Surrogate-model predictions

3C-SiC (F-43m), Li_Si-P_C complex / estimated HSE06 / binding energy (Fermi level at the conduction band's bottom): 1.61 eV
cubic Sc2O3, single Te atom replacing O in the first coordination shell of the Zn_Sc substitutional defect / estimated HSE06 (remark: shallow levels aren't counted) / ε(-1/-3) − E_V: 5.62 eV
wurtzite GaN (P63mc), one F atom in an interstitial position paired with the Y-on-Ga substitution at nearest-neighbour distance / estimated HSE06 / reaction energy gain for Y_Ga(0) + F_i(+1) → Y_Ga–F_i(+1): 0.55 eV
CaF2 (Fm-3m), single Cr interstitial next to H at an interstitial site / surrogate HSE06 / binding energy (positive if they attract) (Cr_i(0) + H_i(-1) → Cr_i–H_i(-1)): 0.38 eV
monoclinic HfO2, complex of Sn on the Hf site and an extra, interstitial C atom / surrogate HSE06 (remark: shallow levels aren't counted) / position of the -2/-4 level above the VBM: 4.9 eV
MgO (Fm-3m), vacancy-mediated P diffusion, rock-salt, on O's site, paired with a vacancy of O, charge +3 / estimated HSE06 / migration barrier: 2.52 eV
zinc-blende GaAs, interstitial Y atom with charge +3 / surrogate r2SCAN / migration barrier: 1.64 eV
silicon, complex of bismuth at a silicon site and a Co_i interstitial / ML-estimated HSE06 / complex binding energy with E_F at the conduction band's bottom: 0.24 eV
wurtzite AlN, C atom at an interstitial site beside substitutional Hf on the Al sublattice / estimated HSE06 / charge-conserving binding energy for Hf_Al(+1) + C_i(-1) → Hf_Al–C_i(0): 1.67 eV
rutile SnO2, Si substituting for Sn immediately neighbouring a single N atom replacing O / ML-predicted HSE06 (remark: shallow levels aren't counted) / thermodynamic +4/+3 level above the valence band: 0.82 eV
SiGe, ordered as zinc blende (the real alloy is random), Ni in interstitial configuration [+1] / ML-predicted r2SCAN / migration barrier: 0.32 eV
wurtzite ZnO, S occupying one O site next to substitutional Zr on the Zn site / estimated HSE06 / pair binding energy for a Fermi level at mid-gap: -0.23 eV
ZnTe (F-43m), interstitial sulfur diffusion, zinc-blende, charge +2 / ML-HSE06 / activation energy for migration: 0.86 eV
rutile GeO2 (P42/mnm), nearest-neighbor pair of a Na atom at an interstitial site and Mg substituting for Ge / estimated HSE06 (remark: shallow levels aren't counted) / transition level above valence band (0/-1): 0.76 eV
garnet Y3Al5O12, In on interstitial sites in the +1 charge state / ML-r2SCAN / diffusion barrier: 0.82 eV
2H-WS2 (P63/mmc), nearest-neighbor pair of a Si_W substitution and a sodium atom occupying a tungsten site / surrogate HSE06 (remark: shallow levels aren't counted) / -1/-2 level, VBM-referenced: 0.73 eV
θ-Al2O3, As on Al's site next to interstitial Na / estimated HSE06 / binding energy (positive if they attract) (As_Al(+2) + Na_i(+1) → As_Al–Na_i(+3)): -1.05 eV
bixbyite Y2O3, Nb_Y–V_Y pair in the -1 charge state / ML-estimated r2SCAN / hopping barrier for long-range diffusion: 3.37 eV
β-Si3N4, Be_Si-Ti_Si pair / ML-predicted HSE06 / complex binding energy for total charge 0: 0.4 eV
fluorite CeO2, Sc replacing a Ce atom next to a Na atom at an interstitial site / surrogate HSE06 / neutral-state association energy: 3.36 eV
HfZrO4 (Pc), Lu_Zr substitutional defect with Te substituting for O as its nearest neighbour, an ordered alloy / surrogate HSE06 (remark: shallow levels aren't counted) / transition level above valence band (+5/+3): 1.06 eV
low quartz (SiO2), interstitial Cr next to interstitial K / estimated HSE06 (remark: shallow levels aren't counted) / position of the +3/+2 level above the VBM: 1.78 eV
InGaZnO4 (P2/m), Na at a Zn site next to a K atom at an interstitial site, an ordered alloy / ML-predicted HSE06 / binding energy (positive if they attract) (Na_Zn(0) + K_i(+1) → Na_Zn–K_i(+1)): 0.29 eV
germanium, interstitial lithium beside chlorine at a germanium site / surrogate HSE06 (remark: shallow levels aren't counted) / transition level above valence band (+1/0): 0.39 eV
Cu2O, N_int carrying total charge +1, cuprite / surrogate r2SCAN / activation energy for migration: 0.99 eV
rutile TiO2, single Mg atom replacing Ti with a single Cr interstitial as its nearest neighbour / surrogate HSE06 / binding energy for E_F pinned at mid-gap: 0.63 eV
CuAu-type InGaAs2, interstitial Cl next to interstitial O, an ordered alloy / estimated HSE06 / binding energy (Fermi level at mid-gap): 0.5 eV
c-BN, Fe atom occupying a B site paired with interstitial Cl / ML-estimated HSE06 / binding energy of the complex formed via Fe_B(0) + Cl_i(+1) → Fe_B–Cl_i(+1): 0.87 eV
Nb, vacancy-mediated vanadium diffusion on the Nb sublattice / ML-r2SCAN meta-GGA / migration barrier: 1.07 eV
zinc-blende GaSb, W interstitial carrying total charge 0 / ML-r2SCAN / hopping barrier for long-range diffusion: 0.87 eV
hafnon, HfSiO4, Na replacing a Si atom next to a H_i interstitial / ML-HSE06 / stabilization energy of the pair in Na_Si(-1) + H_i(+1) → Na_Si–H_i(0): 1.72 eV
zinc-blende GaP, Se_P–V_P complex in charge state +2 / surrogate r2SCAN / migration energy: 2.78 eV